Machine-learning estimates, not calculations

rhombohedral Ba3As2O8(0001) on a rhombohedral Ga2O3(0001) substrate by ML-estimated r²SCAN+rVV10 => work of interfacial separation 1.3 J/m^2
P21/m ZrTe3(10-1) on Fm-3m Al(110) by ML-estimated r²SCAN+rVV10 => work of interfacial separation 1.1 J/m^2
body-centered cubic Mo(111) on a trigonal BeF2(10-10) substrate by ML-estimated r²SCAN+rVV10 (remark: this method failed a lab check: work of separation) => work of interfacial separation 0.8 J/m^2
Pd-terminated PdCoO2(0001)/La(001) interface by ML-estimated r²SCAN+rVV10 (remark: this method has passed no lab check, and failed one on pairs that react) => work of separation (WoS) 4.4 J/m^2
rhombohedral Bi4Se3(0001) on a CsCl-type TiRe(111) substrate by ML-estimated r²SCAN+rVV10 => work of interfacial separation 2.8 J/m^2
Pna21 ZnSiN2(010) on P-31m BaSb2O6(10-11) by ML-estimated r²SCAN+rVV10 => work of interfacial separation 1.9 J/m^2
Pm-3m LiTl(100) on Pmc21 AlInN2(010) [wurtzite (10-10)] by ML-estimated r²SCAN+rVV10 (remark: this method failed a lab check: work of separation) => work of interfacial separation 1.9 J/m^2
CrB-type TaB(111) on a tetragonal TiAl3(101) substrate by ML-estimated r²SCAN+rVV10 => work of interfacial separation 4.1 J/m^2
Rh(111) on NaTaO3(010) (orthorhombic perovskite structure) by ML-estimated r²SCAN+rVV10 (remark: this method failed a lab check: a work of adhesion's change between two substrates) => work of separation (WoS) 0.8 J/m^2
IrSi(011)/Al(001) interface by ML-estimated r²SCAN+rVV10 (remark: this method has passed no lab check, and failed one on pairs that react) => work of separation (WoS) 2.7 J/m^2
β-Co(111) on a cubic LaH2(111) substrate by ML-estimated r²SCAN+rVV10 => work of interfacial separation 2.5 J/m^2
cementite-type Cr3C(010) on a cubic TiIr3(100) substrate by ML-estimated r²SCAN+rVV10 => work of interfacial separation 6.5 J/m^2
Pnma IrGe(011) on Pm-3m YbHg(100) by ML-estimated r²SCAN+rVV10 => work of interfacial separation 3 J/m^2
α-Ga(100) on a face-centered cubic Rh(110) substrate by ML-estimated r²SCAN+rVV10 => work of interfacial separation 4.4 J/m^2
cubic BeSe(110) on a chalcopyrite CuInTe2(110) substrate by ML-estimated r²SCAN+rVV10 => work of interfacial separation 0.2 J/m^2
C54-structured TiSi2(010)/W(110) interface by ML-estimated r²SCAN+rVV10 (remark: this method has passed no lab check, and failed one on pairs that react) => work of separation (WoS) 4.4 J/m^2
rhombohedral CaCO3(10-11) on a γ-Li3PO4(110) substrate by ML-estimated r²SCAN+rVV10 => work of interfacial separation 1.1 J/m^2
hexagonal Mg(0001) on a cubic LaP(100) substrate by ML-estimated r²SCAN+rVV10 (remark: this method failed a lab check: work of separation) => work of interfacial separation 0.9 J/m^2
I4/mmm MoSi2(110) on Fm-3m HfC(100) by ML-estimated r²SCAN+rVV10 => work of interfacial separation 2.6 J/m^2
I-42d CuGaS2(101) on Fdd2 Ba3P4(010) by ML-estimated r²SCAN+rVV10 => work of interfacial separation 0.9 J/m^2
orthorhombic BaPd(010) on a cubic CdF2(110) substrate by ML-estimated r²SCAN+rVV10 (remark: this method failed a lab check: work of separation) => work of interfacial separation 1.5 J/m^2
tetragonal CoGa3(001) on an orthorhombic Cu2GeTe3(010) substrate by ML-estimated r²SCAN+rVV10 => work of interfacial separation 1.3 J/m^2
rhombohedral RbDyS2(0001) on a cubic GaAs(111)A substrate by ML-estimated r²SCAN+rVV10 => work of interfacial separation 0.3 J/m^2
orthorhombic LaScO3(001) on an orthorhombic Sr3GeO(100) substrate by ML-estimated r²SCAN+rVV10 => work of interfacial separation 0.8 J/m^2
face-centered cubic Au(100) on an orthorhombic LaBO3(101) substrate by ML-estimated r²SCAN+rVV10 (remark: this method failed a lab check: work of separation) => work of interfacial separation 0.7 J/m^2
hexagonal CuScO2(11-20) on an α-CaF2(110) substrate by ML-estimated r²SCAN+rVV10 => work of interfacial separation 1.5 J/m^2
tetragonal Pt2Si(101) on a cubic LaSn3(100) substrate by ML-estimated r²SCAN+rVV10 => work of interfacial separation 2.5 J/m^2
P4/mmm BaNb4O6(100) on I41/a CaMoO4(001) by ML-estimated r²SCAN+rVV10 (remark: this method failed a lab check: work of separation) => work of interfacial separation 1.7 J/m^2
Fm-3m PtIn2(110) on Cmcm ZrSi(001) by ML-estimated r²SCAN+rVV10 => work of interfacial separation 2.2 J/m^2
R-3m GeSb2Te4(0001) on P-3m1 CaI2(0001) by ML-estimated r²SCAN+rVV10 => work of interfacial separation 0.2 J/m^2
P63/mcm Zr5Ge3(0001) on I4/mmm Pt2Si(101) by ML-estimated r²SCAN+rVV10 => work of interfacial separation 3.4 J/m^2
C2/m TaAs2(20-1) on Cmcm LaRh(010) by ML-estimated r²SCAN+rVV10 => work of interfacial separation 2.1 J/m^2